At the ML-DFT (r2SCAN) level, ZnPt6Ge (P4/mmm) shows a density ρ of 18 g/cc. At the ML-DFT (r2SCAN) level, Zr3Cu4Mg2 (Cccm) shows a density ρ of 6.2 g/cc. According to ML-DFT (r2SCAN), Mg2PdGa3 (P63/mmc) has a density ρ of 6.0 g/cc. At the ML-r²SCAN+rVV10 level, Au5O8Br7 (C2/m) shows a density ρ of 6.7 g/cc.